Surrogate-model predictions

With estimated HSE06, we obtain for a complex of a B atom occupying a Si site and Zr substituting for Si in hafnon, HfSiO4 (remark: shallow levels aren't counted) a transition level above valence band (+2/+1) of 0.07 eV. Calculations on the Cd_Y-Mn_Y pair in bixbyite Y2O3 with estimated HSE06 (remark: shallow levels aren't counted) yield a +3/+2 ionization level above the VBM of 0.15 eV. Calculations on C on N's site next to Y on Ga's site in wurtzite GaN with ML-estimated HSE06 (remark: shallow levels aren't counted) yield a ε(+3/0) above the valence band maximum of 0.31 eV. With estimated HSE06, we obtain for Br on the O site paired with an extra, interstitial Cu atom in quartz (SiO2) in P3221 (remark: shallow levels aren't counted) a ε(+3/+2) above the valence band maximum of 0.74 eV. Calculations on the 1NN complex of one Cr atom in an interstitial position with As at a site normally held by Si in β-Si3N4 with surrogate HSE06 (remark: shallow levels aren't counted) yield a position of the -1/-2 level above the VBM of 4.84 eV. With estimated hybrid DFT (HSE06), we obtain for B on C's site next to interstitial vanadium (V, which isn't a vacancy) in 4H-SiC in P63mc (remark: shallow levels aren't counted) a (2+/+) charge transition level above the VBM of 1.22 eV. With estimated HSE06, we obtain for substitutional Be on the C site adjacent to substitutional Te on the C site in diamond (C) (remark: shallow levels aren't counted) a position of the +2/+1 level above the VBM of 0.65 eV. Calculations on F at a site normally held by Te adjacent to substitutional Cl on the Te site in zinc-blende CdTe in F-43m with surrogate HSE06 (remark: shallow levels aren't counted) yield a +2/0 thermodynamic level (from VBM) of 1.21 eV. With estimated HSE06, we obtain for B substituting for Hf and the Ti-on-Hf substitution on neighbouring sites in monoclinic HfO2 (remark: shallow levels aren't counted) a +2/+1 level, VBM-referenced of 0.3 eV. With surrogate HSE06, we obtain for S on the O site beside a Ga_O substitution in rutile TiO2 in P42/mnm (remark: shallow levels aren't counted) a 0/-1 charge-state transition energy above the VBM of 2.64 eV. With ML-HSE06, we obtain for the first-neighbour pair formed by As on the Al sublattice and Mo occupying one Al site in α-Al2O3 in R-3c (remark: shallow levels aren't counted) a +5/+4 level relative to the VBM of 0.84 eV. Calculations on C at a site normally held by N and a single As atom replacing O on neighbouring sites in orthorhombic Si2N2O with ML-HSE06 (remark: shallow levels aren't counted) yield a position of the +1/0 level above the VBM of 1.53 eV. With ML-estimated HSE06, we obtain for the first-neighbour pair formed by Co at an interstitial site and the Si_Ga substitutional defect in β-Ga2O3 (remark: shallow levels aren't counted) a +3/+2 ionization level above the VBM of 2.15 eV. Calculations on titanium on the zirconium site paired with titanium replacing a zirconium atom in monoclinic ZrO2 with estimated HSE06 (remark: shallow levels aren't counted) yield a E(+1/0) − E_VBM of 0.45 eV. Calculations on Ge on the Mo sublattice directly beside the Se_S substitutional defect in 2H-MoS2 with ML-HSE06 (remark: shallow levels aren't counted) yield a transition level above valence band (0/-1) of 0.26 eV. With estimated HSE06, we obtain for substitutional Al on the In sublattice next to substitutional Cl on the P sublattice in zinc-blende InP (remark: shallow levels aren't counted) a +1/0 level, VBM-referenced of 1.08 eV. With surrogate HSE06, we obtain for the F_Si-F_i complex in diamond cubic Si in Fd-3m (remark: shallow levels aren't counted) a location of ε(+1/0) above the valence band edge of 0.72 eV. With ML-HSE06, we obtain for a vacancy of Ge next to interstitial Cu in hexagonal GeO2 (remark: shallow levels aren't counted) a ε(-1/-2) − E_V of 4.12 eV. Calculations on a nearest-neighbor pair of a vacancy on the N site and Y substituting for B in bulk hexagonal BN with ML-predicted HSE06 (remark: shallow levels aren't counted) yield a transition level above valence band (0/-1) of 4.09 eV. With ML-HSE06, we obtain for one H atom in an interstitial position in the first coordination shell of a single Co interstitial in rock-salt MgO (remark: shallow levels aren't counted) a transition level above valence band (-1/-2) of 6.5 eV. With ML-predicted HSE06, we obtain for S on the Se sublattice as a nearest neighbour of the Mn interstitial in 2H-WSe2 (remark: shallow levels aren't counted) a transition level above valence band (+1/0) of 1.26 eV. Calculations on Te on Ge's site next to interstitial Cu in diamond-cubic Ge in Fd-3m with ML-predicted HSE06 (remark: shallow levels aren't counted) yield a E(+3/+1) − E_VBM of 0.46 eV. Calculations on the nearest-neighbour configuration of the Ni-on-La substitution and O at an interstitial site in hexagonal La2O3 in P-3m1 with estimated HSE06 (remark: shallow levels aren't counted) yield a ε(+2/+1) referenced to the valence band edge of 0.79 eV.